Compound & Symmetry & Functional & CBM effective mass [m0] \\
\hline
V4Zn3Mo3O19 & Pc & ML-r2SCAN+U & 7.8 \\
AlOBr & P4/nmm & ML-r2SCAN+rVV10 & 0.38 \\
RbAg3Se2 & C2/m & ML-r2SCAN+rVV10 & 0.173 \\
Pb3Ru2F12 & P21/c & ML-DFT (r2SCAN) & 37 \\
Cs2SSiO4 & Cmc21 & ML-r2SCAN+U & 1.32 \\
Rb12Zr9Sn2S50 & Pca21 & ML-r2SCAN+rVV10 & 2.47 \\
Na7O2Br2Cl & P1 & ML-DFT (r2SCAN) & 0.39 \\
Zr3Si2B3P2N13 & R3 & ML-r2SCAN, without spin-orbit coupling, over all directions & 1.94 \\
Ca6YAl(BO3)6 & R-3 & ML-r2SCAN, without spin-orbit coupling & 0.64 \\
Sr2Gd4Ir2Br2O11 & P21/m & ML-DFT (r2SCAN) & 5.7 \\
Rb2NaUBr6 & P21/c & ML-r2SCAN+U+rVV10 & 3.9 \\
Ge2OBr6 & P21/c & ML-r2SCAN+rVV10 & 0.65 \\